Estimated by a model fitted to DFT

When Ga on In's site next to a vacancy of O in bixbyite In2O3 in Ia-3 is calculated with estimated HSE06, the binding energy for Ga_In(0) + v_O(+2) → Ga_In–v_O(+2) is 0.49 eV.
When interstitial As carrying total charge +3 in rhombohedral YOF is calculated with ML-r2SCAN, the migration barrier is 1.87 eV.
When P migration by the interstitial mechanism in AlN in P63mc (wurtzite, charge +1) is calculated with ML-estimated HSE06, the kinetic barrier to long-range diffusion is 1.29 eV.
We ran surrogate HSE06 on the As_N-In_Si pair in sinoite (Si2N2O) (remark: shallow levels aren't counted) and found that its transition level below conduction band (+2/+1) is 6.06 eV.
We ran ML-estimated HSE06 on substitutional aluminum on the zirconium sublattice next to a Fe_Zr substitution in monoclinic ZrO2 and found that its complex binding energy, Al_Zr(+1) + Fe_Zr(+1) → Al_Zr–Fe_Zr(+2) is 0.36 eV.
When Be(i)(+2) in zinc-blende ZnSe is calculated with estimated HSE06, the rate-limiting migration barrier is 0.67 eV.
When the In_Al-Zn_Al complex in α-Al2O3 is calculated with surrogate HSE06 (remark: shallow levels aren't counted), the location of ε(0/-1) above the valence band edge is 1.07 eV.
When substitutional Ge on the Mg sublattice diffusing with a Mg vacancy in charge state -2 in MgO in Fm-3m (rock-salt) is calculated with ML-estimated HSE06, the migration barrier is 2.29 eV.
When the Si_N-K_i pair in wurtzite GaN is calculated with estimated HSE06, the fixed-charge binding energy for Si_N(0) + K_i(+1) → Si_N–K_i(+1) is 0.35 eV.
When the Si-on-Te substitution and interstitial N on neighbouring sites in zinc-blende ZnTe is calculated with ML-HSE06, the energy released by the reaction Si_Te(-2) + N_i(-1) → Si_Te–N_i(-3) is -0.5 eV.
When an Al atom occupying an In site paired with a B atom occupying an In site in CuAu-I ordered InGaAs2 in P-4m2 (an ordered alloy) is calculated with ML-predicted HSE06, the energy gain upon Al_In(0) + B_In(0) → Al_In–B_In(0) is -0.11 eV.
When a nearest-neighbor pair of substitutional Ba on the C sublattice and As in place of one Si atom in 4H-SiC is calculated with ML-predicted HSE06, the association energy for As_Si(+1) + Ba_C(-2) → As_Si–Ba_C(-1) is 1.66 eV.
When Ca replacing a Ge atom paired with Sn at a Ge site in α-quartz GeO2 is calculated with ML-estimated HSE06, the binding energy (attraction positive) for Ca_Ge(-1) + Sn_Ge(0) → Ca_Ge–Sn_Ge(-1) is 0.26 eV.
We ran estimated HSE06 on the nearest-neighbour configuration of I at a site normally held by O and substitutional W on the Hf site in monoclinic HfO2 (remark: shallow levels aren't counted) and found that its transition level above valence band (+7/+5) is 0.12 eV.
When the F interstitial and As at a site normally held by O on neighbouring sites in α-quartz SiO2 in P3221 is calculated with estimated HSE06, the binding energy (positive if they attract) (As_O(+1) + F_i(-1) → As_O–F_i(0)) is 3.12 eV.
When Ni substituting La and migrating via a La vacancy [-2] in La2O3 in P-3m1 (hexagonal) is calculated with ML-HSE06, the diffusion barrier is 1.93 eV.